Machine-learning estimates, not calculations

When mobile interstitial Ru, q = +1 in SiC (4H) is calculated with ML-HSE06, the migration energy is 2.68 eV. We ran estimated HSE06 on Mg on In's site next to Na on In's site in bixbyite In2O3 in Ia-3 and found that its E_B (neutral) is 1.22 eV. We ran ML-HSE06 on an As_Hf substitution next to La substituting for Hf in monoclinic HfO2 and found that its energy lowering upon pairing, As_Hf(-3) + La_Hf(-1) → As_Hf–La_Hf(-4) is -0.19 eV. We ran ML-estimated HSE06 on Se at a site normally held by Si immediately neighbouring Pt occupying one Si site in zinc-blende SiGe (an ordered alloy) and found that its binding energy (positive if they attract) (Pt_Si(0) + Se_Si(+2) → Pt_Si–Se_Si(+2)) is 0.21 eV.